1. crystalline TaAlN2 on a-Al2O3: ML-r2SCAN (remark: a learned potential made the glass; this method failed a lab check) effective work function (EWF) 4.03 eV
2. Bi2SiO5 (110)/CdGeAs2 (100) heterojunction: ML-r2SCAN+rVV10 with HSE06 band edges hole barrier from Bi2SiO5 into CdGeAs2 -2.56 eV
3. ZrY on a-Al2O3: ML-r2SCAN (remark: a learned potential made the glass) work of separation with slabs frozen at the interface geometry 3.66 J m⁻²
4. SrGa2Ge2O8 in P21/c, nickel atom occupying a gallium lattice site: ML-r2SCAN with HSE06 band edges (remark: further charges may be stable) (0/-) defect level above the top of the valence band 3.12 eV
5. NiTiRu4 in Immm: ML-r2SCAN bulk resistivity at room temperature 30.0 micro-ohm cm
6. melt-quenched amorphous Ti–Nb–La–O (21.3 at.% Ti, 7.2 at.% Nb, 4.3 at.% La and 67.2 at.% O): ML-r2SCAN+rVV10 (remark: a learned potential made the glass) formation energy relative to the pure elements -3.29 eV atom⁻¹
7. BaNa2SnTe4 in I222, (010) face, from the bulk band edges: ML-HSE06 IP 5.49 eV
8. Ni3PtSi4 in P21/m: ML-r2SCAN (remark: without LO-TO splitting) highest-frequency Γ mode without LO–TO splitting 430 cm^-1
9. film of ZnSiAs2 (110) on KNdS2 (10-14): ML-r2SCAN+rVV10 (remark: this method failed a lab check) W_sep 0.51 J m⁻²
10. Sc4CuAg3Se8 in P1, scandium–silver anti-site defect pair, charge: 0: ML-r2SCAN total energy change on exchanging the positions of two nearby atoms 1.07 eV
11. film of YN (100) on Sb2Te3 (0001): ML-r2SCAN+rVV10 (remark: this method failed a lab check) W_sep 0.50 J m⁻²
12. amorphous Fe55B36Ta9: ML-r2SCAN (remark: a learned potential made the glass) formation energy relative to the pure elements -0.06 eV atom⁻¹
13. crystalline Pt3Hf on amorphous Al2O3 with 7 O/nm² between them: ML-r2SCAN (remark: a learned potential made the glass) work of separation with slabs frozen at the interface geometry 3.21 J m⁻²
14. auric selenide in C2/c, arsenic atom occupying a selenium lattice site: ML-r2SCAN with HSE06 band edges (remark: further charges may be stable) (0/-) defect level above the top of the valence band 0.24 eV
15. LiZnSe4 in P4mm: ML-r2SCAN+rVV10 ω_p 4.40 eV
16. Ti2GaAu in P4/mmm: ML-r2SCAN modulus of rigidity (G) 65 GPa
17. LiY(CO3)2 in I-42d: ML-r2SCAN ε_inf 2.84
18. Ti3OsIr in C2/m, (20-3) surface: ML-BEEF-vdW, on RPBE's structures BEEF-vdW hydrogen adsorption energy E_ads -0.91 eV
19. ZnSi6P2 in I41/amd: ML-r2SCAN (remark: without LO-TO splitting) highest-frequency Γ mode without LO–TO splitting 520 cm^-1
20. In2RhBi in P4/mmm: ML-r2SCAN predicted E_gap 0.00 eV
21. Li6Fe4Sn10Pd2Au3 in R3: ML-PBEsol with spin–orbit coupling bulk resistivity at room temperature 77 micro-ohm cm
22. 1L-α-In2Se3 (tetrahedral In down) contacted by Al (100): ML-r2SCAN+rVV10 unrelaxed interfacial cleavage energy 0.29 J m⁻²
23. Tb3NaSnS7 in P63, Fe on Tb's site: ML-r2SCAN with HSE06 band edges (remark: further charges may be stable; 4f levels left out) (0/-) defect level above the top of the valence band 1.47 eV
24. LaHf2Rh2 in I4/mmm, (105) face: ML-r2SCAN vacuum work function 3.22 eV
25. LiBaAlP2 in C2/m, interstitial P: ML-r2SCAN+rVV10 with HSE06 band edges (remark: further charges may be stable) (0/-) defect level above the top of the valence band 0.89 eV
26. RbPaOS2 in P21/m: ML-r2SCAN+rVV10 hole effective mass 3.3 m₀
27. Pmc21 InGaN2(100) [wurtzite (11-20)] on Pm-3m Ca3BiN(110), fit 3: ML-r2SCAN+rVV10 with HSE06 band edges hole barrier from InGaN2 into Ca3BiN -1.79 eV
28. ScTa3CuO10 in Pbca: ML-HSE06 ε_inf 4.72
29. Cs2GdYIn4Br12 in C2: ML-r2SCAN+rVV10 hole effective mass 2.48 m₀
30. GdSAt in Pnma, (101) face: ML-r2SCAN+rVV10 surface energy σ 0.40 J m⁻²
31. 1L-Bi2Se3 contacted by Ru (0001): ML-r2SCAN+rVV10 unrelaxed interfacial cleavage energy 2.11 J m⁻²
32. interface of ZnSTe (Te fraction 0.5) with Al0.9375Ga0.0625As0.0625P0.9375 on a (001) GaAs substrate: ML-HSE06 with spin–orbit coupling (remark: this method failed a lab check) electron barrier from ZnS0.5Te0.5 into Al0.9375Ga0.0625As0.0625P0.9375 -0.62 eV